Values estimated by a neural network (not first-principles results)

crystal	space group	system	theory	remark	result
Ru6ON2	Pnnm	neutral vacant N site (Va_{N})	ML-r2SCAN	-	net moment change per monovacancy (ΔM_vac) 0.005 μB
ZrSnSiO6	P2_1/c	-	ML-HSE06	-	sub-gap reflectivity R 0.103
Sr3SnO5	I4/mcm	Si at the O position (Si_{O}), in the growth that favours it most	ML-r²SCAN with HSE06 band edges	further charges may be stable	formation energy in the +2 charge state with the Fermi level at the valence band maximum 1.59 eV
Sc6Ni2Pt	Immm	-	ML-r2SCAN	-	C_abs/V of a small sphere in water (400–700 nm) 17.7 μm²/μm³
Mg2CoI6	P-31m	-	ML-r²SCAN+U+rVV10	-	c-axis hole mass m_h,c 2.74 m₀
Li2TcI6	P-31m	-	ML-r²SCAN+rVV10	-	estimated minimum direct band gap with spin-orbit coupling 1.10 eV
Pb5Ir3O12Br	P6_3	-	ML-r²SCAN+U	-	Debye temperature θ_D from the average phonon frequency 555 K
Bi2Sc3S7	C2/m	-	ML-r2SCAN	-	imaginary part of the relative permittivity at 633 nm 2.7
AlZnInTe2S2	I-4	-	ML-HSE06	-	sub-gap reflectivity R 0.190
Cs2Lu2As2Se12S3	P-1	-	ML-r²SCAN+rVV10 shifted to the HSE06 gap	-	Δn(589 nm) 0.37
NdPtAl	Pnma	-	ML-r2SCAN	4f levels left out	estimated electronic band gap E_g with SOC included 0.00 eV
Co3Cu6Ni3Pt4	R-3m	-	ML-r2SCAN	-	−ε_1/ε_2 at 633 nm 0.62